Machine-learning estimates, not calculations

Calculations on interstitial Ni with charge +1 in diamond with surrogate r2SCAN yield a migration barrier of 0.4 eV.
With ML-estimated HSE06, we obtain for mobile interstitial In, q = +3 in tetragonal ZrO2 an energy barrier for diffusion (excluding formation) of 2.1 eV.
Calculations on Si migration by the interstitial mechanism in Ga2O3 [C2/m] (β-phase, charge +2) with ML-estimated r2SCAN yield a diffusion barrier of 1.07 eV.
Calculations on Sb migration by the interstitial mechanism in Ge [Fd-3m] (diamond-cubic, charge +1) with ML-estimated HSE06 yield a diffusion barrier of 0.78 eV.
Calculations on interstitial Co in the +3 charge state in ZnO [P63mc] (wurtzite) with ML-predicted r2SCAN yield a migration barrier of 1.23 eV.
Calculations on the 0 state of Ge_i in GaSb [F-43m] (zinc-blende) with ML-HSE06 yield a kinetic barrier to long-range diffusion of 0.66 eV.
Calculations on diffusing Mo interstitials [+3] in In2O3 (bixbyite) with estimated HSE06 yield an activation energy for migration of 1.79 eV.
Calculations on Ta(i), q = +2 in Al2O3 [C2/m] (θ-phase) with estimated r2SCAN yield a hopping barrier for long-range diffusion of 1.4 eV.
Calculations on interstitial vanadium diffusion in rutile SnO2 (5+ charge state) with ML-DFT-HSE06 yield a migration barrier of 0.71 eV.
Calculations on the +3 state of Br in interstitial configuration in silicon with ML-predicted r2SCAN yield an activation energy for migration of 1.93 eV.
With surrogate r2SCAN, we obtain for the interstitial W atom in the 0 charge state in GaN (wurtzite) an energy barrier for diffusion (excluding formation) of 1.52 eV.
With ML-predicted r2SCAN, we obtain for Bi migration by the interstitial mechanism in MoS2 [P63/mmc] (bulk 2H, charge -1) a kinetic barrier to long-range diffusion of 1.18 eV.
Calculations on Mo substituting Si and migrating via a Si vacancy in NiSi (orthorhombic) with ML-r2SCAN yield an activation energy for migration of 1.76 eV.
With estimated r2SCAN, we obtain for Ga_i(-1) in WS2 (bulk 2H) a kinetic barrier to long-range diffusion of 1.24 eV.
With ML-predicted r2SCAN, we obtain for the Zn_Ti–V_Ti complex, q = -6 in anatase TiO2 a migration barrier of 2.08 eV.
With estimated HSE06, we obtain for vacancy-mediated Cu diffusion in SiC [F-43m] (3C, on Si's site, paired with a vacancy of Si, charge -1) a migration energy of 4.64 eV.